Estimates, from a fitted model

Columns: ML-estimated atomic volume Ω [Å³]; ML-estimated linear thermal expansivity [10⁻⁶/K]; ML-estimated Debye temperature [K]; ML-estimated modulus of compression [gigapascals]; ML-estimated heat of formation [eV per atom]
TiAg2Te3 = 26.0, 16.2, 152, 36, -0.43
Cu0.08Ag0.92Te = 25.5, 21.0, 143, 38, -0.10
monoclinic Mn2V2H8C2N2O7 (space group No. 4) = 10.22, 13.6, 385, 43, -1.2
Si14H5F5 = 16.51, 16.0, 353, 25, -0.67
Na2SnPb = 28.7, 35.7, 158, 23, -0.24
Er4Ti(SeS)4 = 23.0, 12.6, 249, 67, -2.0
RbFe(SO4)2 = 14.19, 14.3, 365, 34, -1.8
BaAs2Na12CCl2O11 = 15.58, 26.4, 350, 42, -2.0
PrCo2Zn20 = 15.09, 18.3, 339, 100, -0.18
Na1.8K0.2CrF4 = 13.22, 23.5, 398, 48, -2.9
BH5C5NFS2 = 12.12, 27.3, 244, 10, -0.24
HfC6N2F4 = 16.01, 16.1, 233, 18, -1.0
KCa4Al3S9 = 23.2, 13.3, 326, 41, -1.9
H7C2ClN4O = 10.03, 32.2, 282, 12, -0.32
Cs2AgBi0.3Sb0.7Cl6 = 31.3, 24.8, 164, 26, -1.5
SmSi3Rh5 = 14.98, 10.1, 402, 190, -1.0
PrNdI4 = 38.0, 24.1, 133, 22, -1.6
AgFe(SeO4)2 = 13.54, 11.0, 304, 54, -0.9
Ba2Fe0.5Ni0.5MoO6 = 13.18, 11.2, 388, 130, -2.5
VZnC2Cs3F5 = 19.43, 23.1, 219, 36, -2.1
Ru4V = 13.66, 8.4, 456, 280, -0.07
Sr3Y2Fe6O15 = 12.21, 10.9, 470, 140, -2.5
K4Ti2TaO4Br9 = 26.8, 28.4, 160, 16, -2.1
RbTeBO3F4 = 15.38, 24.8, 238, 23, -2.3
CsMgAsSe3 = 30.9, 24.1, 158, 18, -1.0
K2Te2O7 = 15.08, 16.5, 367, 69, -1.5
Ca3CuRuSe6 = 22.8, 13.9, 222, 55, -1.2
Na2TeCl6 = 27.2, 35.7, 183, 16, -1.3
NbPb2 = 23.8, 15.2, 151, 75, 0.02
orthorhombic PbFe2P2O7F2 (space group No. 59) = 12.81, 10.9, 399, 79, -2.3
AlMn6H6C2Cl6 = 15.24, 18.3, 308, 37, -0.8
Sr6CaBi4WO16 = 16.29, 11.6, 299, 67, -2.4